# A fitted model's guesses (not first-principles results)

amorphous germanium-antimony-selenium (11 at.% Ge, 23 at.% Sb and 66 at.% Se) was studied in ML-r²SCAN with HSE06's shift (remark: a learned potential made the glass; this method failed a lab check), where its predicted Tauc band gap equals 1.55 eV. The (212) surface of NpCoPd2 (P4/mmm) was studied in ML-r2SCAN, where its γ_surf equals 1.49 J/m2. monolayer ZrS3 on Ni(111) was studied in ML-r²SCAN+rVV10, where its unrelaxed work of adhesion equals 2.45 J/m2. Within ML-r2SCAN, VAg₃ (I4/mmm) is found to have a resistivity ρ at 300 K of 20.9 uOhm cm. Within ML-r²SCAN+rVV10 with HSE06 band edges, CsCl-type NdZn (110)/rhombohedral BiAlO₃ (11-20) (remark: this method failed a lab check; 4f levels left out) is found to have an Ec − EF at the interface of 0.53 eV. a (0001)-oriented HfFe₈C₇ surface (R-3m) was studied in ML-r2SCAN, where its γ_surf equals 1.93 J/m2. amorphous Sr₂₄.₉Al₈.₂Si₆Ti₃.₉O₅₇ was studied in ML-HSE06 (remark: a learned potential made the glass), where its predicted bandgap with tail states equals 4.76 eV. Within ML-r2SCAN, crystalline NbWC2 on amorphous Al2O3 (remark: a learned potential made the glass; this method failed a lab check) is found to have an EWF of 4.07 eV.